## tetragonal platinous sulfide, interstitial Li atom (Li_i), growth conditions giving the lowest defect formation energy
ML-r2SCAN with HSE06 band edges results
remark: further charges may be stable
defect formation energy E^f for a mid-gap Fermi level: 0.61 eV